This document contains no calculations or measurements, only machine-learned estimates of what each named method would give. Some random noise has been added.

Turning to a pair made of interstitial zirconium and a substitutional silver impurity (Zr(i)–Ag(Ge)) in α-Ge, the surrogate HSE06 binding energy E_b for neutral defects (positive means attraction) amounts to about 1.9 eV.
With the surrogate HSE06 functional, the trapping energy (energy released when the neutral cluster binds one more neutral interstitial) for an extra Na atom between lattice sites attached to a vacancy decorated with one Ga on adjacent substitutional sites in diamond cubic Si (Fd-3m, no. 227) works out to about 2.60 eV.
System: a substitutional zirconium impurity at the lanthanum site complexed with a lanthanum-site vacancy in A-lanthana; functional: surrogate HSE06; binding energy (positive if they attract) (between neutral defects): about 3.7 eV.
For indium (101) deposited over 0.29 ML of C on C-terminated tungsten carbide (0001) (tungsten carbide type) (remark: not checked against measurements), the work of separation (relaxed separated slabs minus the joined interface, per unit area, with the impurity on its preferred side) expected from surrogate r2SCAN is about 1.76 J m-2.
Next is Co on Ge's site next to interstitial Li in diamond-cubic Ge (Fd-3m), where surrogate HSE06 puts the E_bind (neutral defects, energy released on pairing) at 1.6 eV.
Note on one Cl atom in an interstitial position at the junction of lanthanum monogermanide and silicon (110) (remark: an idealized interface): bulk-to-interface segregation energy with surrogate r2SCAN is -2.7 eV.
What does surrogate r2SCAN give for the separation energy per unit area (after relaxation, impurity kept on the side that minimizes the energy) of tungsten disilicide (001) (molybdenum disilicide type) coated with cobalt (0001), with 11.4 atoms of S per square nanometre at the boundary (remark: not checked against measurements)? 0.9 J m-2.
For a cluster of two B and two Bi substituted next to a vacancy in diamond cubic silicon (Fd-3m) (remark: all defects neutral), the surrogate HSE06 total binding energy is about 5.2 eV.
Based on surrogate HSE06, the E<sub>bind</sub> (neutral defects, energy released on pairing) for Al on Zn's site next to interstitial B in zinc-blende ZnSe (F-43m) is estimated at 1.0 eV.
For the relaxed work of separation (cost per unit area of detaching the film, with the impurity on the more favourable face) for a layer of bismuth (0001) on a substrate of dititanium nitride (101) (anti-rutile type) with F at 6.2 atoms per nm² sandwiched between them (remark: this method has passed no lab check, and failed one on pairs that react), the surrogate r²SCAN+rVV10 value is 0.4 J m-2.
Using surrogate HSE06, we find that the E_bind for neutral defects (positive = bound) for As on Te's site next to interstitial Al in zinc-blende CdTe (F-43m) is about 2.05 eV.
With exchange and correlation described by surrogate r2SCAN, the interfacial segregation energy for substitutional N on the Si site at the interface between hafnium nitride (rock salt) and SiGe (110) (remark: an idealized interface) is -2.2 eV.
Based on surrogate r2SCAN, the relaxed work of separation for a film of molybdenum (110) on SrO-terminated strontium titanate (001) (cubic perovskite type) with C at an areal density of 11.5 nm^-2 at the interface (remark: not checked against measurements) is estimated at about 0.6 J m-2.
If you need the film-substrate work of separation (including relaxation, with the impurity remaining on the surface where it is more stable) for the nickel (001)/TiO2-terminated strontium titanate (001) (cubic perovskite type) interface after the addition of 10.5 B atoms per square nanometre (remark: not checked against measurements), surrogate r2SCAN gives 2.1 J m-2.
With surrogate HSE06, the complex binding energy (neutral pair from neutral constituents, > 0 is attractive) for Ba on Ge's site next to interstitial Nb in zinc-blende SiGe (F-43m, an ordered alloy) is about 2.5 eV.
